Crystal & Space group & Method & Predicted optical absorption onset relative to E$_g$ [eV] \\
\hline
Te30H44S4 & P-1 & ML-r²SCAN+rVV10 shifted to the HSE06 gap & 0.130 \\
orthorhombic Mn$_2$Cd$_5$O$_8$ & Immm & ML-r²SCAN+U shifted to the HSE06 gap & 0.720 \\
CuAuF6 & P-31c & ML-r²SCAN shifted to the HSE06 gap & 0.110 \\
monoclinic Be$_6$N$_2$PCl$_3$ & C2/m & ML-r²SCAN+rVV10 shifted to the HSE06 gap & 0.837 \\
monoclinic Na$_8$H$_{10}$BaN$_2$O$_7$ & C2/c & ML-r²SCAN+rVV10 shifted to the HSE06 gap & 0.140 \\
trigonal UTlBiBr$_6$ & P$\bar{3}$1c & ML-r²SCAN+U shifted to the HSE06 gap & 0.191 \\
monoclinic MoFeAgO$_5$ & C2/c & ML-r²SCAN shifted to the HSE06 gap & 0.143 \\
tetragonal ordered Ba$_{0.25}$Sr$_{0.75}$Cl$_2$ & I4/mmm & ML-r²SCAN+rVV10 shifted to the HSE06 gap & 0.371 \\
monoclinic Sr$_2$SiTe$_2$S$_2$ & P2$_1$/m & ML-r²SCAN+rVV10 shifted to the HSE06 gap & 1.041 \\
monoclinic OsSeO$_3$ & P2$_1$/m & ML-r²SCAN+rVV10 shifted to the HSE06 gap & 0.213 \\
monoclinic Ni$_2$LiAs$_3$O$_{10}$ & P2$_1$/m & ML-r²SCAN+U shifted to the HSE06 gap & 0.587 \\
monoclinic Pb$_{10}$AsO$_{24}$P$_5$F$_2$ & Pm & ML-r²SCAN shifted to the HSE06 gap & 0.205 \\
monoclinic NpBiNa$_2$Te$_4$ & P2/m & ML-r²SCAN+rVV10 shifted to the HSE06 gap & 0.346 \\
triclinic C$_{12}$H$_{12}$Cl$_4$P$_2$Pt & P$\bar{1}$ & ML-r²SCAN+rVV10 shifted to the HSE06 gap & 0.142 \\
Y3NO3 & Pnma & ML-r²SCAN shifted to the HSE06 gap & 0.454 \\
Tl2LiPaS4 & P2/m & ML-r²SCAN+rVV10 shifted to the HSE06 gap & 0.872 \\
cubic PdGeS & P2$_1$3 & ML-r²SCAN shifted to the HSE06 gap & 0.296 \\
monoclinic Lu$_4$Rb$_2$S$_7$ & C2/c & ML-r²SCAN+rVV10 shifted to the HSE06 gap & 0.630 \\
orthorhombic VSn$_2$InO$_8$ & Cmmm & ML-r²SCAN+U shifted to the HSE06 gap & 0.476 \\
rhombohedral Sr$_8$As$_3$PI$_4$ & R$\bar{3}$m & ML-r²SCAN+rVV10 shifted to the HSE06 gap & 0.107 \\
monoclinic ZrTl$_2$I$_2$Br$_4$ & C2/m & ML-r²SCAN+rVV10 shifted to the HSE06 gap & 0.191 \\
orthorhombic ULiCsS$_3$ & Cmcm & ML-r²SCAN+rVV10 shifted to the HSE06 gap & 0.156 \\
orthorhombic C$_7$Ga$_8$N$_2$O$_3$ & Pnma & ML-r²SCAN+rVV10 shifted to the HSE06 gap & 0.488 \\
monoclinic Zn$_2$Cu$_2$O$_3$ & P2 & ML-r²SCAN shifted to the HSE06 gap & 0.316 \\